Estimates for ideal, clean interfaces

With surrogate r²SCAN+rVV10, we obtain for Ca4As2O (001)/KMgF3 (100) a work of separation of 0.63 J/m2. Calculations on Nb3Ge (100)/Li (110) with surrogate r²SCAN+rVV10 yield a work of separation of 2.05 J/m2. Calculations on P-62m Pd2Si(0001) on R-3m NaScO2(0001) with surrogate r²SCAN+rVV10 (remark: this method failed a lab check: work of separation) yield a work of separation of 0.68 J/m2. With surrogate r²SCAN+rVV10, we obtain for SrMg (111)/Mg2Si (111) (remark: this method failed a lab check: work of separation) a work of separation of 1.1 J/m2. With surrogate r²SCAN+rVV10, we obtain for NbAs (001)/TiAl (001) a work of separation of 4.21 J/m2. Calculations on SrNb4O6 (001)/ZrH2 (101) with surrogate r²SCAN+rVV10 yield a work of separation of 1.22 J/m2. With surrogate r²SCAN+rVV10, we obtain for CuAu(101) on ZnTiO3(10−14) (ilmenite structure) (remark: this method failed a lab check: a work of adhesion's change between two substrates) a work of separation of 1.02 J/m2. With surrogate r²SCAN+rVV10, we obtain for α-W (110)/ZnSiAs2 (101) (remark: this method failed a lab check: work of separation) a work of separation of 2.2 J/m2. Calculations on LaCrO3 (100)/BaF2 (110) with surrogate r²SCAN+rVV10 yield a work of separation of 0.87 J/m2. With surrogate r²SCAN+rVV10, we obtain for TbZn (110)/Sc2S3 (001) (remark: this method failed a lab check: work of separation) a work of separation of 1.84 J/m2. With surrogate r²SCAN+rVV10, we obtain for CrB4 (101)/CoSi2 (110) a work of separation of 3.37 J/m2. With surrogate r²SCAN+rVV10, we obtain for YbSi2 (10-11)/Ni3Si (110) a work of separation of 3.56 J/m2.